At the ML-r2SCAN with HSE06 band edges level, the interface between Zr3In and c-BN(001) (remark: this method failed a lab check) shows a hole barrier height of 2.6 eV. According to ML-r2SCAN meta-GGA, CuInO5As [Pnma] (T = 300 K) has a phononic part of the thermal conductivity of 3.2 W m⁻¹ K⁻¹. At the ML-r2SCAN+U level, Y2MnScO6 [P21/c] shows a rate of change of the band gap with pressure of -8 meV/GPa. According to ML-r2SCAN meta-GGA, Zr4La3Si2 [Cm] has a bare Drude plasma energy of 1.8 eV. According to ML-r2SCAN meta-GGA, Au5Ag2Mg [Pbam] has an estimated SOC-corrected band gap of 0.0 eV. According to ML-r2SCAN shifted to the HSE06 gap, Rb2AgYF6 [Fm-3m] has a RI (long-wavelength limit) of 1.48. At the ML-r2SCAN+D4 level, CoTe5 [P-3m1] shows a mean atomic volume of 27 A^3/atom. According to ML-r2SCAN meta-GGA, TaKS3 [Cmcm] has a vibrational zero-point energy of 36 meV/atom. According to ML-r2SCAN meta-GGA, HgCdMgLa2S6 [Pnma] has a refractive index n of 2.6. At the ML-r2SCAN meta-GGA level, LaAcSb2O8 [P6_3/m] shows an effective longitudinal optical phonon frequency of 53 meV. According to ML-r2SCAN meta-GGA, InPtZn6 [R-3m] has an interband ε2 at 5 eV of 4.0. According to ML-HSE06 hybrid DFT, Cs2LiAlH6 [P-3m1] has an estimated Eg^dir of 4.1 eV. According to ML-r2SCAN meta-GGA, AuAgHf6Y8N16 [R-3m] has a Debye temperature of 470 K. According to ML-r2SCAN shifted to the HSE06 gap+SOC, GeBiSbO5 [C2/m] has an ideal PCE at 0.5 μm absorber thickness (direct transitions only) of 2 %. According to ML-r2SCAN meta-GGA, SnCu2Th2 [P4/mbm] has an energy of the lowest non-ferromagnetic order relative to the ferromagnetic state of 0 meV per magnetic atom. At the ML-r2SCAN meta-GGA level, Au4CuCoCaRb3 [P-62m] shows a localised surface plasmon Q factor (−ε1/ε2) for 633 nm light of 0.2.